Machine-learning estimates, not calculations

ML-predicted HSE06 gives Si at a Hf site beside substitutional O on the Hf sublattice in polar orthorhombic HfO2 a binding energy with pair and constituents neutral of 1.06 eV.

ML-predicted HSE06 predicts that a nearest-neighbor pair of silicon at a tungsten site and barium on the tungsten site in 2H-WSe2 has an energy released by the reaction Ba_W(0) + Si_W(-1) → Ba_W–Si_W(-1) of 1.35 eV.

ML-estimated HSE06 gives the Te_O substitutional defect immediately neighbouring Mn substituting for Al in α-Al2O3 in R-3c (remark: shallow levels aren't counted) a position of the +5/+4 level above the VBM of 0.05 eV.

ML-estimated HSE06 gives substitutional Ta on the Al sublattice paired with Y on the La site in rhombohedral LaAlO3 a binding energy (positive if they attract) (between neutral defects) of 0.19 eV.

ML-predicted HSE06 predicts that a complex of Ga replacing a Zn atom and Lu in place of one Zn atom in wurtzite ZnO has a neutral-state association energy of -0.44 eV.

surrogate HSE06 predicts that a nearest-neighbor pair of titanium on the silicon site and potassium substituting for carbon in 4H-SiC has a binding energy of the pair in charge state +1 of 1.29 eV.

surrogate HSE06 predicts that Be on In's site next to Ga on Zn's site in InGaZnO4 in P2/m (an ordered alloy) has a binding energy of the +2 complex of -0.14 eV.

ML-HSE06 predicts that a F interstitial paired with a F_i interstitial in zinc-blende BAs has a binding energy (attraction positive) for F_i(-1) + F_i(+1) → F_i–F_i(0) of 1.56 eV.

ML-predicted HSE06 gives tellurium on the germanium site paired with a lithium atom at an interstitial site in Ge-I a complex binding energy for total charge +1 of 0.06 eV.

ML-estimated HSE06 gives the P_O-H_i pair in rutile TiO2 an energy released by the reaction P_O(+5) + H_i(+1) → P_O–H_i(+6) of 0.23 eV.

ML-estimated HSE06 predicts that the first-neighbour pair formed by Cl at a site normally held by N and Be at a site normally held by Al in wurtzite AlN in P63mc has a charge-neutral pair binding energy of 5.47 eV.

ML-predicted HSE06 gives O at an interstitial site and an extra Mn atom between lattice sites on neighbouring sites in Si-I (remark: shallow levels aren't counted) a ε(+2/+1) − E_V of 0.2 eV.

ML-estimated HSE06 gives substitutional Mg on the Ga sublattice next to a Si_N substitution in wurtzite GaN a complex binding energy, Mg_Ga(-1) + Si_N(+3) → Mg_Ga–Si_N(+2) of 2.19 eV.

ML-HSE06 predicts that Li substituting for Mg paired with a N atom occupying an O site in rock-salt MgO (remark: shallow levels aren't counted) has a location of ε(+2/0) above the valence band edge of 1.08 eV.

surrogate HSE06 predicts that the nearest-neighbour pair of Mo at a site normally held by Ga and the Cl_i defect in beta-Ga2O3 (remark: shallow levels aren't counted) has a ε(+3/+2) measured down from the conduction band edge of 2.69 eV.

ML-HSE06 gives Al at a Si site next to an extra, interstitial O atom in beta-Si3N4 in P63/m a binding energy (positive if they attract) (Al_Si(0) + O_i(+1) → Al_Si–O_i(+1)) of 0.81 eV.

ML-estimated HSE06 predicts that F on O's site next to interstitial Co in monoclinic ZrO2 (remark: shallow levels aren't counted) has a depth of the 0/-1 level below the CBM of 0.1 eV.

estimated HSE06 gives a single La atom replacing Hf next to a single Fe interstitial in zircon-type HfSiO4 (remark: shallow levels aren't counted) a location of ε(-1/-3) above the valence band edge of 6.94 eV.

ML-estimated HSE06 gives the Br-on-Ge substitution and Sr on the Ge sublattice side by side in SiGe, ordered as zinc blende (the real alloy is random) (remark: shallow levels aren't counted) an energy of the 0/-1 transition above the valence band top of 0.84 eV.

ML-predicted HSE06 gives Al on the Ge site paired with a Se_O substitution in quartz-type GeO2 (remark: shallow levels aren't counted) a thermodynamic +4/+3 level above the valence band of 0.17 eV.

ML-predicted HSE06 predicts that Na at a site normally held by La immediately neighbouring one O atom in an interstitial position in A-La2O3 has a stabilization energy of the pair in Na_La(0) + O_i(+1) → Na_La–O_i(+1) of 1.16 eV.

ML-estimated HSE06 gives a nearest-neighbor pair of a Co_i interstitial and W replacing a Ca atom in CaF2 in Fm-3m (remark: shallow levels aren't counted) a -2/-3 ionization level above the VBM of 9.18 eV.

estimated HSE06 gives a nearest-neighbor pair of interstitial Cu and an extra, interstitial C atom in diamond (remark: shallow levels aren't counted) a depth of the 0/-1 level below the CBM of 1.81 eV.

surrogate HSE06 gives substitutional fluorine on the sulfur sublattice next to yttrium on the zinc site in zinc-blende ZnS in F-43m a binding energy in the neutral charge state of 2.23 eV.

surrogate HSE06 gives Mn occupying one Ti site immediately neighbouring Mg at a site normally held by Ti in antiferrodistortive SrTiO3 a binding energy (positive if they attract) (Mg_Ti(-2) + Mn_Ti(-2) → Mg_Ti–Mn_Ti(-4)) of -0.28 eV.

ML-estimated HSE06 predicts that a Ti_Mo substitution paired with a Cu_i interstitial in bulk 2H-MoS2 has a binding energy, neutral complex from neutral partners of 1.71 eV.

surrogate HSE06 gives a single C atom replacing O with the N-on-O substitution as its nearest neighbour in cubic Y2O3 in Ia-3 a neutral-state association energy of 2.51 eV.

surrogate r2SCAN predicts that Si migration by the vacancy mechanism in GaSb in F-43m (zinc-blende, on Ga's site, paired with a vacancy of Ga, charge -1) has a migration energy of 1.72 eV.

ML-predicted r2SCAN gives interstitial S in charge state 0 in zinc-blende ZnTe a long-range migration barrier of 0.61 eV.

ML-predicted r2SCAN gives Sn hopping via vacancies in Ag in Fm-3m (fcc, on Ag's site, paired with a vacancy of Ag) a kinetic barrier to long-range diffusion of 0.61 eV.

ML-HSE06 gives the As_O-Fe_Sn complex in litharge-type SnO (remark: shallow levels aren't counted) a position of the +1/0 level above the VBM of 0.11 eV.

ML-HSE06 gives the 1NN complex of As substituting for Si with Cu substituting for Si in α-quartz SiO2 a binding energy (attraction positive) for As_Si(0) + Cu_Si(-2) → As_Si–Cu_Si(-2) of 2.47 eV.